# Properties predicted by machine learning (not calculations)

1. glassy Si0.77B0.12Li0.11O1.775: ML-r²SCAN with HSE06's shift (remark: a learned potential made the glass; this method failed a lab check) predicted Tauc bandgap Eg 7.66 eV
2. amorphous Hf52Sr25Zr23 oxide: ML-r²SCAN with HSE06's shift (remark: a learned potential made the glass; this method failed a lab check) predicted Tauc bandgap Eg 5.41 eV
3. glassy Ta0.65Al0.21Hf0.14O2.22: ML-r²SCAN with HSE06's shift (remark: a learned potential made the glass; this method failed a lab check) predicted Tauc bandgap Eg 4.79 eV
4. glassy Hf0.81Zn0.19O1.81: ML-r²SCAN with HSE06's shift (remark: a learned potential made the glass; this method failed a lab check) predicted Tauc bandgap Eg 5.25 eV